However they are worded, all statements below give machine-learned estimates of the named method's results, not calculations or measurements. Some random noise has been added.

The short answer is that the estimated HSE06 sequential binding energy (energy with which the preformed neutral cluster holds one further neutral interstitial) for the defect in silicon made by adding Na at an interstitial site to a vacancy whose nearest neighbours include four C is 4.8 eV.
In this work, the bulk-to-interface transfer energy (dopant energy at the best interface site minus that in the semiconductor) for Sb on the Ge sublattice at the interface of ScSi on Ge(110) (remark: an idealized interface) at the estimated r2SCAN level is -1.0 eV.
In estimated HSE06, the binding energy (neutral pair relative to its separate neutral parts, positive if bound) associated with the La-on-In substitution immediately neighbouring the H_O substitutional defect in bixbyite In2O3 is 0.1 eV.
The estimated r2SCAN dopant segregation energy for Ga on a host lattice site at an interface site in the ZrGe2 (C49)/Ge(111) stack (remark: an idealized interface) is -0.7 eV.
For Bi(0001) on V-ended 211 MAX-type V2AlC(0001) with Cr at an areal density of 13.1 nm^-2 trapped beneath the film (remark: this method has passed no lab check, and failed one on pairs that react), we find the estimated r2SCAN+rVV10 work of separation (relaxed separated slabs minus the joined interface, per unit area, with the impurity on its preferred side) to be about 2.68 J/m2.
The neutral-pair binding energy (positive when the pair is more stable than its separate neutral parts) for the nearest-neighbour configuration of the V_O defect and vanadium substituting for Ga in β-Ga2O3, according to estimated HSE06, is -0.3 eV.
Question: For Cd(0001)/LiTaO3(11-20) (lithium niobate structure) with an amount of P equivalent to 1/3 ML between film and substrate (remark: not checked against measurements), what is the work of adhesion (energy per area to part the interface into relaxed surfaces, leaving the impurity where the energy is lower) in estimated r2SCAN? Answer: 0.2 J/m2.
Going by estimated r2SCAN, the work of adhesion (energy per area to part the interface into relaxed surfaces, leaving the impurity where the energy is lower) for the Rh(001)/spinel-type ZnAl2O4(001) interface with a sheet density of 9.2e14 Mn atoms per cm² (remark: not checked against measurements) should be 1.72 J/m².
With exchange and correlation described by estimated r2SCAN+rVV10, the relaxed separation work (lower of the values for leaving the impurity on the film or on the substrate) for Al3Sc(111) bonded to anti-CdI2-type Ta2C(0001) with 8.3e14 C atoms per square centimetre in between (remark: this method has passed no lab check, and failed one on pairs that react) is 4.5 J/m2.
[estimated HSE06] The neutral complex binding energy for Sn occupying one Ge site and the S-on-Ge substitution on neighbouring sites in germanium is 0.51 eV.
For reference, the estimated r2SCAN+rVV10 interfacial work of separation for Ti(0001) on Ga-ended 211 MAX-type Ti2GaC(0001) with 5.3e14 N atoms per square centimetre trapped beneath the film (remark: this method has passed no lab check, and failed one on pairs that react) is 3.3 J/m².
For the 1NN complex of an interstitial F atom with interstitial Co in bixbyite In2O3, the estimated HSE06 defect-pair binding energy (all species neutral, positive for attraction) is 3.3 eV.
Evaluating the best-site segregation energy (interface minus semiconductor interior) for an interface between NiGe (MnP type) and Si(111) containing one Cl atom in an interstitial position (remark: an idealized interface) with estimated r2SCAN gives -2.1 eV.
The estimated r2SCAN number for the work of adhesion (energy per area to part the interface into relaxed surfaces, leaving the impurity where the energy is lower) of Bi(0001) on Mo2C(111) (ζ-Fe2N structure) with C impurities at 5.4e14 cm⁻² between them (remark: not checked against measurements) is about 0.9 J/m2.
For substitutional S in the interfacial region of W/Si(001) (remark: an idealized interface), we find the estimated r2SCAN interfacial segregation energy (energy at the preferred interface site, taking the semiconductor interior as zero) to be -1.97 eV.
Q: What is the estimated HSE06 defect-pair binding energy (all species neutral, positive for attraction) for the 1NN complex of one Fe atom in place of a host Ge atom with the Ag interstitial in germanium? A: 1.38 eV.
Estimated HSE06 puts the binding energy (energy released when two neutral defects form a neutral pair) for F on the Si sublattice in the first coordination shell of the Cu-on-Si substitution in Si (Fd-3m) at 2.46 eV.
